Compound & Symmetry & Functional & Result \\
\hline
LaInBr₄ & R3̄m & ML-r2SCAN+rVV10 & hole effective mass 1.44 m0 \\
Ca4Sn4Pd3Rh6Au & I4mm & ML-DFT (r2SCAN) & plasma frequency 3.08 eV \\